Co<sub>3</sub>Si<sub>2</sub> (Pnma) by ML-r²SCAN => g(E<sub>F</sub>) 0.446 per eV per atom
ScTc4As12 (Pnnm) by ML-r²SCAN => g(E<sub>F</sub>) 0.340 per eV per atom
Zr8Al4Co4Ni3N (R3m) by ML-r²SCAN => g(E<sub>F</sub>) 0.548 per eV per atom
Sr<sub>2</sub>PdP<sub>4</sub>Ge<sub>3</sub> (P-4m2) by ML-r²SCAN => g(E<sub>F</sub>) 0.285 per eV per atom
CuZn<sub>3</sub>Ga (Cmcm) by ML-r²SCAN => g(E<sub>F</sub>) 0.197 per eV per atom
Sr2Zn4GaP3 (P42/mmc) by ML-r²SCAN => g(E<sub>F</sub>) 0.160 per eV per atom
Ba<sub>6</sub>TeP<sub>2</sub> (C2/m) by ML-r²SCAN+rVV10 => g(E<sub>F</sub>) 0.397 per eV per atom
Li2MgInS4 (I-4) by ML-r²SCAN => g(E<sub>F</sub>) 0.561 per eV per atom
Sc<sub>6</sub>ZnGa<sub>11</sub>Cu<sub>8</sub>Si<sub>2</sub> (P3m1) by ML-r²SCAN => g(E<sub>F</sub>) 0.253 per eV per atom
Ti<sub>5</sub>NiPd<sub>2</sub> (Cmmm) by ML-r²SCAN => g(E<sub>F</sub>) 0.78 per eV per atom
CaNdNiTe<sub>3</sub> (C2/m) by ML-r²SCAN+rVV10 => g(E<sub>F</sub>) 0.300 per eV per atom
Ba<sub>5</sub>ScAg<sub>4</sub> (P4/mmm) by ML-r²SCAN => g(E<sub>F</sub>) 0.92 per eV per atom
Cu<sub>8</sub>Ag<sub>3</sub>Pd<sub>6</sub>Ru<sub>16</sub>Rh<sub>3</sub> (Cmcm) by ML-r²SCAN => g(E<sub>F</sub>) 0.73 per eV per atom
HfNiPdIn (F-43m) by ML-r²SCAN => g(E<sub>F</sub>) 0.602 per eV per atom
Sr<sub>3</sub>RhIr<sub>2</sub>Sn<sub>3</sub> (P-62m) by ML-r²SCAN => g(E<sub>F</sub>) 0.538 per eV per atom
Y3Be2In4 (C2/m) by ML-r²SCAN => g(E<sub>F</sub>) 0.468 per eV per atom